Surrogate-model predictions

Within ML-estimated HSE06, one B atom in place of a host Hf atom in the first coordination shell of C on the O sublattice in HfO2 (Pca21) is found to have a binding energy evaluated at the conduction band's bottom of -0.25 eV. Within estimated HSE06, the first-neighbour pair formed by interstitial K and B at an interstitial site in BN (F-43m) (remark: shallow levels aren't counted) is found to have a transition level above valence band (+2/+1) of 3.56 eV.